Sn8O13 (space group R-3) / ML-r2SCAN+U+rVV10 / predicted E_g (direct) 2.67 eV
Li4KSbO5 (space group C2/m) / ML-r2SCAN shifted to the HSE06 gap / V-number 46.5
Al2Ti6P (space group I4/mmm) / ML-r2SCAN / magnetic moment 0.001 μ_B/atom
Zr4TiC2Sb (space group P-6m2) / ML-r2SCAN / C44 75.0 GPa
CrTi12 (space group I4/mmm) / ML-r2SCAN / dip reflectance 50.5 %
Ba2S3Ge3 (space group P-6m2) / ML-r2SCAN / total DOS at the Fermi energy 0.216 per eV per atom
AgO5 (space group P-1) / ML-r2SCAN+rVV10 / magnetic moment 0.001 μ_B/atom